Output of a DFT surrogate for possibly hypothetical materials (not first-principles results).

According to ML-r2SCAN+rVV10, amorphous Hf20.3Mg6.8Si6Zr4.5O50.6N11.9 (remark: a learned potential made the glass) has an energy of formation from the elements of -3.08 eV per atom.

At the ML-r2SCAN level, cubic Ba2YSnSe6 (space group Fm-3m, no. 225) shows a heat of formation of -1.59 eV per atom.

According to ML-HSE06 + SOC, the Zn0.3125Mg0.6875S0.0625Te0.9375/HgCdTe (50% Hg) heterojunction grown on CdTe(001) (remark: this method failed a lab check) has a CBM of Hg0.5Cd0.5Te relative to Zn0.3125Mg0.6875S0.0625Te0.9375 of -1.26 eV.

At the ML-r2SCAN with HSE06 band edges level, Rh replacing O in triclinic lanthanum pyrosilicate (space group P-1, no. 2) (remark: further charges may be stable) shows an ε(0/-1) − Ev of 3.54 eV.

According to ML-r2SCAN+rVV10, amorphous Si-B-La-Ti-O (cation ratio Si:B:La:Ti = 48:21:17:14) (remark: a learned potential made the glass) has a density (d) of 3.26 g cm⁻³.

At the ML-r2SCAN on a learned potential's paths level, Ca migration by the vacancy mechanism in CaO (space group Fm-3m) (charge: 2, path: the easiest) shows a barrier height for migration of 2.05 eV.

According to ML-r2SCAN, monoclinic Ca2CrSbN4 (space group P2/m, no. 10) has a valence-band hole effective mass of 1.19 m_e.

According to ML-r2SCAN, a Ti3Sb/amorphous HfO2 stack (remark: a learned potential made the glass; this method failed a lab check) has an effective work function of the metal on the dielectric of 3.54 eV.

At the ML-HSE06 + SOC level, the In0.25Ga0.75As0.125Sb0.875/InAlAs (68.75% In) heterojunction grown on InAs(001) (remark: this method failed a lab check) shows a CBM of In0.6875Al0.3125As relative to In0.25Ga0.75As0.125Sb0.875 of -0.29 eV.

According to ML-r2SCAN+rVV10, a film of tetragonal BaSrTi2O6(100) [perovskite (110)] on cubic AlP(100), lattice match 4 (remark: this method failed a lab check) has a work of separation W_sep of 1.82 J m-2.

At the ML-r2SCAN+rVV10 with HSE06 band edges level, a Se antisite on the Cl site in tetragonal Rb2SeCl4 (space group I4/mmm, no. 139) (remark: further charges may be stable) shows an ε(0/-1) − Ev of 1.83 eV.

According to ML-r2SCAN, the (100) surface of Y3SbC (space group Pm-3m) has a surface energy γ of 0.83 J m-2.

According to ML-r2SCAN+rVV10, the (110) surface of Ag(OH3)Cl (space group I213) has an ionization energy of 6.18 eV.

According to ML-r2SCAN with HSE06 band edges, Zn replacing Na in cubic Na3SbO3 (space group I-43m, no. 217) (remark: further charges may be stable) has an ε(+1/0) − Ev of 2.85 eV.

According to ML-r2SCAN, SiO2/HfO2 (amorphous, oxide dipole layer with Ti/B = 75/25) (remark: a learned potential made the glass; this method failed a lab check; the HfO2 is largely crystalline) has a Vth shift of -0.097 V.

At the ML-HSE06 level, Si on As's site in MgSnAsP (space group I212121) (remark: further charges may be stable) shows an ε(0/-1) − Ev of 0.65 eV.

At the ML-r2SCAN+rVV10 level, amorphous Ta-Al-W-O (cation ratio Ta:Al:W = 58:29:13) (remark: a learned potential made the glass) shows an energy of formation from the elements of -2.93 eV per atom.

According to ML-r2SCAN+rVV10, orthorhombic SrCa2S3(0 0 1) (space group Immm, no. 71) has an ionization energy of 4.85 eV.

According to ML-r2SCAN+rVV10, monolayer MoSe2 on TiTe2 has a work per unit area to rigidly separate the interface of 0.28 J m-2.

At the ML-r2SCAN with HSE06's shift level, amorphous germanium-arsenic-selenium (11 at.% Ge, 38 at.% As and 51 at.% Se) (remark: a learned potential made the glass; this method failed a lab check) shows an estimated band gap energy by the Tauc method of 1.49 eV.

At the ML-r2SCAN+rVV10 level, monoclinic Ba4Ni(1 0 -1) (space group P2/m, no. 10) shows a work function Φ of 2.36 eV.

At the ML-r2SCAN level, tetragonal SrCu2Ni4Ag6 (space group P4mm, no. 99) shows an estimated energy gap of 0.00 eV.

According to ML-r2SCAN, amorphous Zn-Ga-In-Sn-O (cation ratio Zn:Ga:In:Sn = 66:15:14:5) (remark: a learned potential made the glass) has a dielectric constant κ (static) of 13.3.

At the ML-r2SCAN level, SbMnPdZn (space group P4mm) shows a Drude plasma energy ħΩ_p of 4.43 eV.

According to ML-r2SCAN+rVV10, amorphous aluminum-silicon (59 at.% Al and 41 at.% Si, mass density 2.982 g cm⁻³) (remark: a learned potential made the glass) has a Young's modulus of 149 GPa.

According to ML-r2SCAN, a dilute In solute in Ru (space group P63/mmc) has a solution enthalpy referenced to the pure solute element of 1.22 eV.

At the ML-HSE06 level, monoclinic SrZn3Se2S2 (space group C2, no. 5) shows an estimated energy gap of 2.72 eV.

At the ML-r2SCAN level, rhombohedral PbSn2As2(10-14) (space group R-3m, no. 166) shows a work function Φ of 4.14 eV.

At the ML model of a dielectric-dependent hybrid + SOC level, β-Al1.25In0.25Ga0.5O3/β-Al0.5In0.25Ga1.25O3 on β-Al0.5Ga1.5O3(001) (remark: this method failed a lab check) shows a VBM of β-Al1.25In0.25Ga0.5O3 relative to β-Al0.5In0.25Ga1.25O3 of -0.28 eV.

At the ML-r2SCAN+rVV10 with HSE06 band edges level, Pm-3m ScAl3(100) on F-43m BP(100) (remark: this method failed a lab check) shows a φBn of 1.05 eV.

At the ML-r2SCAN level, a neutral O vacancy in BaSr4Mg3Nb4O18 (space group Fmm2) (O-rich) shows a formation energy E_f of 6.08 eV.

According to ML-r2SCAN, Sr2PtZrO6 (space group Fm-3m) has a valence-band hole effective mass of 2.19 m_e.